Machine-learning estimates, not calculations

Cd(0001) deposited on V-terminated 211 MAX-type V2AlC(0001) / estimated r2SCAN+rVV10 (remark: this method has passed no lab check, and failed one on pairs that react) / W_sep 2.63 J/m²
hexagonal MoC(11-20) on a cubic VN(100) substrate / estimated r2SCAN+rVV10 / W_sep 3.46 J/m²
tetragonal Y2BiO2(103) on an orthorhombic Rh2S3(001) substrate / estimated r2SCAN+rVV10 (remark: this method failed a lab check: work of separation) / W_sep 1.6 J/m²
rutile-type RuO2(100) on an orthorhombic NbB(111) substrate / estimated r2SCAN+rVV10 / W_sep 4.2 J/m²
trigonal Zr5Te6(11-20) on a rhombohedral KDyS2(0001) substrate / estimated r2SCAN+rVV10 (remark: this method failed a lab check: work of separation) / W_sep 0.34 J/m²
cubic ScSe(100) on a CrB-type NiB(111) substrate / estimated r2SCAN+rVV10 / W_sep 1.89 J/m²
rhombohedral As(0001) on a cubic HfC(100) substrate / estimated r2SCAN+rVV10 / W_sep 0.86 J/m²
cubic PtSn2(110) on a hexagonal BeO(11-20) substrate / estimated r2SCAN+rVV10 (remark: this method failed a lab check: work of separation) / W_sep 0.34 J/m²
hexagonal close-packed Os(10-10) on a B2 TmTl(110) substrate / estimated r2SCAN+rVV10 / W_sep 3.72 J/m²
Fdd2 Y3Ge5(011) on P21/c Co2Al9(011) / estimated r2SCAN+rVV10 / W_sep 2.12 J/m²
orthorhombic YGe(001) on a hexagonal NbSe2(0001) substrate / estimated r2SCAN+rVV10 / W_sep 1.33 J/m²
I4/mcm Pt3Ge(211) on P4/mmm Ca3BN3(110) / estimated r2SCAN+rVV10 (remark: this method failed a lab check: work of separation) / W_sep 1.84 J/m²
tetragonal SrS2(001) on an antifluorite Na2Te(111) substrate / estimated r2SCAN+rVV10 / W_sep 0.28 J/m²
orthorhombic CaCl2(100) on a rhombohedral CaGa2As2(10-14) substrate / estimated r2SCAN+rVV10 / W_sep 0.51 J/m²
trigonal NiTe2(0001) on a 3C-Ag(110) substrate / estimated r2SCAN+rVV10 / W_sep 1.2 J/m²
CoAl(110) on ZrSi2(001) (C49 structure) / estimated r2SCAN+rVV10 (remark: this method has passed no lab check, and failed one on pairs that react) / W_sep 3.05 J/m²
Pm-3m CoGa(110) on P6/mmm ScB2(10-11) / estimated r2SCAN+rVV10 / W_sep 3 J/m²
hexagonal La10Si8O3(10-10) on a monoclinic Nb2O5(100) substrate / estimated r2SCAN+rVV10 (remark: this method failed a lab check: work of separation) / W_sep 1.8 J/m²
Zr(0001) deposited on scheelite-type LiYF4(112) / estimated r2SCAN+rVV10 (remark: this method failed a lab check: a work of adhesion's change between two substrates) / W_sep 0.92 J/m²
Pm-3m SmRh(111) on Pnnm OsP2(010) / estimated r2SCAN+rVV10 (remark: this method failed a lab check: work of separation) / W_sep 3.18 J/m²
orthorhombic Zr2Se(010) on a hexagonal CdSe(10-10) substrate / estimated r2SCAN+rVV10 (remark: this method failed a lab check: work of separation) / W_sep 1.62 J/m²
trigonal PtSe2(0001) on a tetragonal VNi3(101) substrate / estimated r2SCAN+rVV10 / W_sep 2.58 J/m²
rhombohedral PdCoO2(01-12) on a rock-salt NiO(100) substrate / estimated r2SCAN+rVV10 (remark: this method failed a lab check: work of separation) / W_sep 1.95 J/m²
tetragonal Cu2ZnGeSe4(101) on a wurtzite CuI(11-20) substrate / estimated r2SCAN+rVV10 / W_sep 0.41 J/m²